Estimates, from a fitted model

For each compound: ML-estimated bandgap [eV]; ML-estimated volume per atom [Å³]; ML-estimated Debye temperature Θ_D [K]; ML-estimated melting point [kelvin]
CaGaAlSe4 (calcium gallium aluminum selenide) 3.18 25.3 240 1278
Ag2RbS6Se 2.24 24.7 183 690
La2O2(GeN2) 3.12 15.95 340 1874
Ba2Bi1.5As0.5Se5 0.97 30.6 187 1246
Ga3ClO4 4.69 13.43 425 1667
Zn2Cd9AsS4Cl11 2.91 24.9 196 960
ScTl0.4K0.6Te2 (scandium thallium potassium telluride) 1.00 31.6 183 1385
Co0.58Mn0.42Cr2O4 (cobalt manganese chromium oxide) 2.63 10.51 568 2231